# Surrogate-model predictions for real and hypothetical materials

At the ML-r2SCAN level, Ru₆Sn₂CuZn₃Sc₁₂ [P3m1] shows a states at Fermi level with spin-orbit coupling of 0.446 per eV per atom.